Machine-learning estimates, not calculations

[estimated r²SCAN+rVV10] P-62m NaO(10-10) on C2/m SrBi2O4(100): work of separation per unit area = 0.78 J m⁻²
[estimated r²SCAN+rVV10] ZnS (110) [F-43m] grown on SrBi₂Ta₂O₉ (100) [Cmc2₁]: work of separation per unit area = 0.64 J m⁻²
[estimated r²SCAN+rVV10] Ni₃P (110) [I-4] grown on Bi (0001) [R-3m]: work of separation per unit area = 0.96 J m⁻²
[estimated r²SCAN+rVV10] LuRh₂ (110) [Fd-3m] grown on SrMg (110) [Pm-3m]: work of separation per unit area = 2.69 J m⁻²
[estimated r²SCAN+rVV10] AgCl (100) [Fm-3m] grown on SrMg₂Sb₂ (0001) [P-3m1]: work of separation per unit area = 1.03 J m⁻²
[estimated r²SCAN+rVV10] P-6m2 WC(10-10) on I4/mcm Zr2Si(001): work of separation per unit area = 5.22 J m⁻²
[estimated r²SCAN+rVV10] Sr₂Nb₂O₇ (010) [Cmc2₁] grown on HfO₂ (110) [Pca2₁]: work of separation per unit area = 1.5 J m⁻²
[estimated r²SCAN+rVV10] R-3m B6P(0001) on Pnna BiNbO4(010): work of separation per unit area = 1.92 J m⁻²
[estimated r²SCAN+rVV10] Ag₂F (01-11) [P-3m1] grown on Ti₂InN (0001) [P6₃/mmc]: work of separation per unit area = 4.02 J m⁻²
[estimated r²SCAN+rVV10] LaS (100) [Fm-3m] grown on RbDyO₂ (10-11) [R-3m] (remark: this method failed a lab check: work of separation): work of separation per unit area = 0.86 J m⁻²
[estimated r²SCAN+rVV10] TiC (100) [Fm-3m] grown on LaGaO₃ (100) [Pnma] (remark: this method failed a lab check: work of separation): work of separation per unit area = 1.43 J m⁻²
[estimated r²SCAN+rVV10] YNi₂ (111) [Fd-3m] grown on Cu₂HgSiTe₄ (001) [I-42m] (remark: this method failed a lab check: work of separation): work of separation per unit area = 2.57 J m⁻²
[estimated r²SCAN+rVV10] KTaO₃ (110) [Pm-3m] grown on BaCu₂Se₂ (100) [Pnma]: work of separation per unit area = 1.17 J m⁻²
[estimated r²SCAN+rVV10] LaRh₂ (111) [Fd-3m] grown on TeO₃ (01-12) [R-3c] (remark: this method failed a lab check: work of separation): work of separation per unit area = 4.39 J m⁻²
[estimated r²SCAN+rVV10] NbPd₃ (001) [I4/mmm] grown on NbAs₂ (20-1) [C2/m]: work of separation per unit area = 3.3 J m⁻²
[estimated r²SCAN+rVV10] Y (0001) coating on La-terminated La₂SiO₅ (010) (remark: this method failed a lab check: a work of adhesion's change between two substrates): interface separation energy = 1.44 J m⁻²
[estimated r²SCAN+rVV10] Ti₂GaC (0001) [P6₃/mmc] grown on KZnF₃ (100) [Pm-3m] (remark: this method failed a lab check: work of separation): work of separation per unit area = 2.95 J m⁻²
[estimated r²SCAN+rVV10] Zr (0001) coating on NaCl (110) (remark: this method failed a lab check: a work of adhesion's change between two substrates): interface separation energy = 0.89 J m⁻²
[estimated r²SCAN+rVV10] Co₂MnSi (110) [Fm-3m] grown on WSi₂ (110) [I4/mmm]: work of separation per unit area = 4.11 J m⁻²
[estimated r²SCAN+rVV10] Pd₃Sn (111) [Pm-3m] grown on PdGa (110) [P2₁3]: work of separation per unit area = 2.53 J m⁻²
[estimated r²SCAN+rVV10] Tb₂O₂Te (103) [I4/mmm] grown on BaPbO₃ (001) [Imma]: work of separation per unit area = 1.74 J m⁻²
[estimated r²SCAN+rVV10] P-3m1 Ti2O(10-10) on P6/mmm YCu5(10-10): work of separation per unit area = 3.87 J m⁻²
[estimated r²SCAN+rVV10] MgAg (110) [Pm-3m] grown on TiGa₃ (112) [I4/mmm]: work of separation per unit area = 1.88 J m⁻²
[estimated r²SCAN+rVV10] Y₂BiO₂ (103) [I4/mmm] grown on RbHoO₂ (10-14) [R-3m] (remark: this method failed a lab check: work of separation): work of separation per unit area = 0.9 J m⁻²